Surrogate-model predictions

{"formula": "Fm-3m Rh(100) on top of Pnma YF3(010)", "xc": "surrogate r²SCAN+rVV10", "remark": "this method failed a lab check: work of separation", "work of separation [J/m²]": 0.52}
{"formula": "Ibam V6Si5(110) on top of I4/mmm OsAl2(101)", "xc": "surrogate r²SCAN+rVV10", "remark": "this method failed a lab check: work of separation", "work of separation [J/m²]": 3.54}
{"formula": "Pm-3m PrMg(100) on top of Fm-3m GeTe(100)", "xc": "surrogate r²SCAN+rVV10", "remark": "this method failed a lab check: work of separation", "work of separation [J/m²]": 2.29}
{"formula": "Pm-3m CoAl(110) on top of Pnma Ca3SiO(001)", "xc": "surrogate r²SCAN+rVV10", "remark": "this method failed a lab check: work of separation", "work of separation [J/m²]": 1.44}
{"formula": "P-6m2 NbN(10-12) on top of P6_3/mmc Ti(10-10)", "xc": "surrogate r²SCAN+rVV10", "work of separation [J/m²]": 5.13}
{"formula": "Pa-3 PdSb2(110) on Im-3 CoSb3(110)", "xc": "surrogate r²SCAN+rVV10", "remark": "this method failed a lab check: work of separation", "work of separation [J/m²]": 1.73}
{"formula": "Im-3m Nb(110) on top of F-43m InAs(100)", "xc": "surrogate r²SCAN+rVV10", "remark": "this method failed a lab check: work of separation", "work of separation [J/m²]": 2.78}
{"formula": "Cu(001)/C40-structured NbSi2(11−21) stack", "xc": "surrogate r²SCAN+rVV10", "remark": "this method has passed no lab check, and failed one on pairs that react", "work of separation [J/m²]": 3.19}
{"formula": "P6_3mc CuI(10-10) on top of P4_2/nmc HfO2(101)", "xc": "surrogate r²SCAN+rVV10", "work of separation [J/m²]": 0.4}
{"formula": "Fm-3m Ac(100) on top of I4/mmm TiH2(112)", "xc": "surrogate r²SCAN+rVV10", "work of separation [J/m²]": 1.61}
{"formula": "Immm Rb2PtS2(011) on top of Pnma CaH2(001)", "xc": "surrogate r²SCAN+rVV10", "work of separation [J/m²]": 0.81}
{"formula": "I4_1/amd Mo2N(101) on top of Pmn2_1 Cu2MgSiSe4(010)", "xc": "surrogate r²SCAN+rVV10", "remark": "this method failed a lab check: work of separation", "work of separation [J/m²]": 1.91}
{"formula": "Pm-3m NbRh3(110) on Fm-3m HfN(100)", "xc": "surrogate r²SCAN+rVV10", "work of separation [J/m²]": 3.45}
{"formula": "R-3c IrF3(0001) on top of R-3m NiBr2(0001)", "xc": "surrogate r²SCAN+rVV10", "work of separation [J/m²]": 0.27}
{"formula": "P6/mmm HfB2(10-11) on top of P4_2/nmc HfO2(100)", "xc": "surrogate r²SCAN+rVV10", "remark": "this method failed a lab check: work of separation", "work of separation [J/m²]": 1.99}
{"formula": "Imm2 Cu2GeTe3(101) on top of F-43m ZnS(111)B", "xc": "surrogate r²SCAN+rVV10", "remark": "this method failed a lab check: work of separation", "work of separation [J/m²]": 0.78}
{"formula": "Fm-3m LiF(100) on top of P2_1/c ZnAs2(100)", "xc": "surrogate r²SCAN+rVV10", "work of separation [J/m²]": 0.22}
{"formula": "I4/mmm Ba2ZrO4(001) on Pnma YF3(010)", "xc": "surrogate r²SCAN+rVV10", "work of separation [J/m²]": 0.41}
{"formula": "Pm-3m LiTl(100) on top of Fm-3m Co2FeAl(111)", "xc": "surrogate r²SCAN+rVV10", "work of separation [J/m²]": 2.5}
{"formula": "Pm-3m TmMg(100) on top of Fm-3m ThGe(100)", "xc": "surrogate r²SCAN+rVV10", "work of separation [J/m²]": 2.13}
{"formula": "P6_3/mmc AlTi4N3(0001) on top of R3m GeTe(11-20)", "xc": "surrogate r²SCAN+rVV10", "remark": "this method failed a lab check: work of separation", "work of separation [J/m²]": 2.88}
{"formula": "P2_1/m PbTi3O7(100) on top of I-42m Cu2CdSnS4(001)", "xc": "surrogate r²SCAN+rVV10", "work of separation [J/m²]": 0.44}
{"formula": "P63/mmc BaAgP(10-10) on F-43m InAs(110)", "xc": "surrogate r²SCAN+rVV10", "work of separation [J/m²]": 0.8}
{"formula": "Fd-3m LaRh2(100) on top of I-42m Cu2ZnGeSe4(001)", "xc": "surrogate r²SCAN+rVV10", "remark": "this method failed a lab check: work of separation", "work of separation [J/m²]": 2.18}